crystal	functional	electron barrier height [eV]
V(110) on Sr2TiO4(001) (K2NiF4 structure)	ML-r2SCAN+rVV10 with HSE06 band edges	-0.32
MgO(110)–Ta(110) interface	ML-r2SCAN+rVV10 with HSE06 band edges	2.35
ZrSiO₄(100)–Pt(001) interface	ML-r2SCAN+rVV10 with HSE06 band edges	2.76
RuAl(110) on In2O3(110) (bixbyite structure)	ML-r2SCAN+rVV10 with HSE06 band edges	-0.36
brookite-type TiO₂(001)–Ti(0001) interface	ML-r2SCAN+rVV10 with HSE06 band edges	0.25
Au(001) on SnO(001) (litharge structure)	ML-r2SCAN+rVV10 with HSE06 band edges	-0.26
CaO(001)–CuZn(110) interface	ML-r2SCAN+rVV10 with HSE06 band edges	2.93
Sr-terminated SrSnO₃(010)–Sb(0001) interface	ML-r2SCAN+rVV10 with HSE06 band edges	1.47
Sn(100) on CaWO4(001) (scheelite structure)	ML-r2SCAN+rVV10 with HSE06 band edges	1.16
YPO₄(100)–Ag(001) interface	ML-r2SCAN+rVV10 with HSE06 band edges	3.43
Ir(001) on Na2O(111) (antifluorite structure)	ML-r2SCAN+rVV10 with HSE06 band edges	2.59
Co(0001) on Ta2O5(111) (B-type pentoxide structure)	ML-r2SCAN+rVV10 with HSE06 band edges	1.12
Fe(110) on ZrO2-ended BaZrO3(001) (cubic perovskite structure)	ML-r2SCAN+rVV10 with HSE06 band edges	1.34
SrO(110)–Sn(100) interface	ML-r2SCAN+rVV10 with HSE06 band edges	1.27
LiAlO₂(100)–Rh(111) interface	ML-r2SCAN+rVV10 with HSE06 band edges	2.71
Sc₂Si₂O₇(110)–TiAl(101) interface	ML-r2SCAN+rVV10 with HSE06 band edges	1.50
HfSiO₄(101)–Ta(110) interface	ML-r2SCAN+rVV10 with HSE06 band edges	2.74
rutile-type GeO₂(110)–Au(001) interface	ML-r2SCAN+rVV10 with HSE06 band edges	0.50
ThO₂(111)–Pt₃Sn(111) interface	ML-r2SCAN+rVV10 with HSE06 band edges	3.14
BaSO₄(001)–Ir(111) interface	ML-r2SCAN+rVV10 with HSE06 band edges	4.75
corundum-type Ga₂O₃(112̄0)–Zr(0001) interface	ML-r2SCAN+rVV10 with HSE06 band edges	0.21
Pt3Sn(111) on PbWO4(001) (scheelite structure)	ML-r2SCAN+rVV10 with HSE06 band edges	1.82
CaO(001)–Bi(0001) interface	ML-r2SCAN+rVV10 with HSE06 band edges	3.65
Mg₂SiO₄(100)–CuZn(110) interface	ML-r2SCAN+rVV10 with HSE06 band edges	3.43